Estimates, from a fitted model

# ML-estimated fundamental gap [eV]; ML-estimated elastic modulus E [GPa]; ML-estimated formation enthalpy [eV/atom]; ML-estimated hardness [HV]
Cl$_{2}$CuSSb (Cmcm) = 1.7 44.6 -0.65 113
Cu$_{2.85}$Mn$_{0.15}$NO$_{0.396}$ = 1.5 84 0.02 337
CdNa2P2S6 = 3.1 30.7 -0.79 142
CCl$_{2}$Fe$_{2}$ = 2.0 45.3 -0.53 275
NbS$_{4}$Sm = 1.6 79 -1.58 294
CaIn2Mo6S3O13 = 1.3 139 -1.90 774
IrLa$_{3}$O$_{7}$ = 0.59 152 -2.89 806
Ag$_{3}$Ba$_{2}$NaO$_{5}$ = 1.3 72 -1.42 369
Cl$_{17}$Cs$_{7}$Hg$_{3}$Sn$_{2}$ = 2.8 18.6 -1.64 79
MnAlPO = 1.3 108 -1.63 556
strontium trisulfide = 2.5 60 -1.27 239
AgCdPS$_{4}$ = 2.7 44.7 -0.47 216
Ho2Se0.5S0.5O2 (P-3m1) = 3.8 166 -3.59 636
Sc$_{2}$Se$_{2.51}$S$_{0.49}$ = 1.5 84 -1.94 344
RhBr3 = 1.5 35.1 -0.59 174
ordered Ba$_{0.5}$Ca$_{1.5}$Si = 1.2 54 -0.52 231
Sr$_{0.03}$Ba$_{0.97}$O = 4.2 94 -2.86 322
TeS$_{1.9}$O$_{0.1}$ (P4$_{3}$2$_{1}$2) = 1.8 26.9 -0.06 120
Sr$_{0.6}$Be$_{0.4}$O = 5.9 137 -3.12 654
BaLu$_{2}$O$_{4}$ = 5.0 170 -3.64 850
Cu$_{2}$GeSe$_{2.47}$S$_{0.53}$ = 1.1 69 -0.30 285
Sr$_{3}$Se$_{2.4}$S$_{0.6}$ClO$_{8}$ = 4.6 63 -2.20 262
SnFeS1.8Te0.2 = 0.74 63 -0.49 183
Li$_{2}$SrSn$_{0.8}$Ge$_{0.2}$S$_{4}$ = 3.2 53 -1.41 263